These notes report only estimates from a machine-learned model of what the named methods would give, not calculations or measurements. Some random noise has been added.

The table lists the estimated HSE06 binding energy for SiO2 with an extra Pd atom between lattice sites sitting right next to Hf at an interstitial site (remark: all defects neutral) as 3.3 eV.
Going by estimated HSE06, the pair binding energy (energy of the isolated neutral defects minus that of the neutral pair) for the first-neighbour pair formed by Se at a site normally held by O and Se occupying one O site in zircon, ZrSiO4 should be about -0.3 eV.
According to estimated HSE06, the neutral binding energy (referenced to the two isolated neutral defects, positive if pairing is favoured) for Se occupying one P site and a single Ta atom replacing In side by side in InP (F-43m) equals 0.5 eV.
Question: For an interstitial Cr atom and a single Mn interstitial on neighbouring sites in fluorite CaF2, what is the pair stabilization energy (energy saved by combining two neutral defects into a neutral complex) in estimated HSE06? Answer: 1.3 eV.
Checked the estimated HSE06 complex binding energy (sum of the two neutral formation energies minus that of the neutral pair) for the Au adatom directly beside substitutional Si on the Mo site in monolayer MoTe2 and got 1.8 eV.
Modelling Zn at an interstitial site next to Br at a site normally held by O in bixbyite Sc2O3 (remark: all defects neutral) with estimated HSE06, one finds that the pairwise binding energy is -0.8 eV.
In this work, the binding energy (energy released when two neutral defects form a neutral pair) for a single Al interstitial paired with an interstitial Zn atom at nearest-neighbour distance in tetragonal SrTiO3 at the estimated HSE06 level is 0.4 eV.
The estimated HSE06 number for the complex binding energy (sum of the two neutral formation energies minus that of the neutral pair) of one Ni atom in an interstitial position and Pt substituting for Ti side by side in tetragonal SrTiO3 is 2.2 eV.
In this work, the pair binding energy for the first-neighbour pair formed by the Ta interstitial and one Sr atom in place of a host Y atom in bixbyite Y2O3 (remark: all defects neutral) at the estimated HSE06 level is 5.16 eV.
In this work, the pair binding strength (energy by which the neutral pair lies below its separate neutral constituents) for interstitial vanadium as a nearest neighbour of vanadium occupying one Mg site in MgO (Fm-3m) at the estimated HSE06 level is about 5.12 eV.
Within the estimated HSE06 approximation, the binding energy (cost of moving the two defects far apart, all species neutral) for Ni at a site normally held by Mo next to Ru at a site normally held by Mo in MoS2 (P63/mmc) takes the value 0.9 eV.
Applied to a single P atom replacing Si as a nearest neighbour of the Ta_i defect in orthorhombic Si2N2O, estimated HSE06 gives the binding energy (energy released when two neutral defects form a neutral pair) as about 3.8 eV.
The pair stabilization energy (energy saved by combining two neutral defects into a neutral complex) that estimated HSE06 assigns to an extra S atom between lattice sites directly beside Cl at a site normally held by P in zinc-blende GaP is about 2.4 eV.
The estimated HSE06 data give the pair dissociation energy (energy needed to split the neutral pair into isolated neutral defects) for the 1NN complex of a vacancy on the Ge sublattice with Au on the Ge sublattice in rutile GeO2 as 1.9 eV.
With estimated HSE06, the pair binding strength (energy by which the neutral pair lies below its separate neutral constituents) for interstitial Al immediately neighbouring one Cu atom in place of a host Cd atom in zinc-blende CdTe is 2.0 eV.
According to estimated HSE06, the binding energy (cost of moving the two defects far apart, all species neutral) for the Bi_Zn substitutional defect next to interstitial Au in zinc-blende ZnS equals 2.31 eV.
